Learned estimates of DFT results for materials that may not exist (not first-principles results)

- monoclinic Y3Ga2Fe9Ge4 (C2/m): ML-r²SCAN largest sphere-integrated spin magnetisation 2.72 μB
- CdCo2Sn (P63/mmc): ML-r²SCAN largest sphere-integrated spin magnetisation 1.76 μB
- monoclinic CoAu2F8 (P2_1/c): ML-r²SCAN largest sphere-integrated spin magnetisation 2.60 μB
- tetragonal Sr3Co2O6 (I4/mmm): ML-r2SCAN+U largest sphere-integrated spin magnetisation 2.71 μB
- orthorhombic CrCaGeO6 (Pmmn): ML-r2SCAN+U largest sphere-integrated spin magnetisation 1.20 μB
- CrBiS2 (R-3m): ML-r²SCAN largest sphere-integrated spin magnetisation 2.77 μB
- orthorhombic Co6Sn5Ge (Cmmm): ML-r²SCAN largest sphere-integrated spin magnetisation 1.03 μB
- ULa2Si2 (I4/mmm): ML-r²SCAN largest sphere-integrated spin magnetisation 2.31 μB
- orthorhombic MgMn4Cu7Pt36 (Cmm2): ML-r²SCAN largest sphere-integrated spin magnetisation 4.09 μB
- tetragonal Sr2CoPtN (P4/mmm): ML-r²SCAN largest sphere-integrated spin magnetisation 1.34 μB
- monoclinic Ba3La3V6Fe11O34 (Pm): ML-r2SCAN+U largest sphere-integrated spin magnetisation 3.91 μB
- cubic MgCo2Sn (Fm-3m): ML-r²SCAN largest sphere-integrated spin magnetisation 1.19 μB